{"formula": "ordered MgTe₀.₇₅S₀.₂₅", "sg": "No. 31", "case": "Hf on the Mg site", "xc": "ML-HSE06", "remark": "further charges may be stable", "(0/-1) defect level above the top of the valence band [eV]": 3.23}
{"formula": "Si₀.₆Sr₀.₄O₁.₆/ML MoSe₂ gate stack", "xc": "ML-r2SCAN with hybrid band edges", "remark": "a learned potential made the glass; this method failed a lab check", "electron barrier height [eV]": 2.84}
{"formula": "Sc₈Ho₄Se₃S", "sg": "No. 166", "xc": "ML-r²SCAN", "bare plasma frequency ω_pl [eV]": 1.79}
{"formula": "YMgAl", "sg": "No. 62", "case": "single Al ↔ Y site swap, charge: 0", "xc": "ML-r²SCAN", "ΔE for site exchange of a nearby atom pair [eV]": 2.80}